## Co4SiSn2 (space group P63/mmc)
ML-r²SCAN results
estimated band-gap energy: 0.0 eV

## K2B4O5(OH)4·H2O (space group P-1)
ML-r²SCAN results
heat of formation: -1.9 eV atom⁻¹

## Fe3Ga4Si (space group C2/m), (10-2) face
ML-r²SCAN results
electron work function: 4.4 eV

## Ba0.5Pb0.5Hf0.75Ti0.25O3/LaScO3 on NdScO3(001)
an ML model of a dielectric-dependent hybrid + SOC results
remark: this method failed a lab check
CBO (LaScO3 − Ba0.5Pb0.5Hf0.75Ti0.25O3): 1.9 eV

## Si13.7Zr13Ge6.7O66.7 glass
ML-r2SCAN+rVV10 results
remark: a learned potential made the glass
modulus of elasticity in tension: 78 GPa

## Cs2F6Sn (space group Fm-3m)
ML-r²SCAN results
remark: without LO-TO splitting
top zone-centre optical mode: 562 cm-1

## 1L-HfS2/WSi2 (110) interface
ML-r2SCAN+rVV10 results
rigid work of separation: 0.8 J m-2

## gallium-germanium-tellurium glass (18 at.% Ga, 17 at.% Ge and 65 at.% Te)
ML-r2SCAN with HSE06's shift results
remark: a learned potential made the glass; this method failed a lab check
estimated Tauc optical gap: 0.7 eV